compound	symmetry	system	method	result
lithium orthovanadate	Pmn2₁	-	ML-GW (G0W0@r2SCAN)	estimated band gap Eg 7.06 eV
ZrB₃₁CN₃₁	R3m	(011̄2) surface plane	ML-r²SCAN	γ_surf 2.58 J m⁻²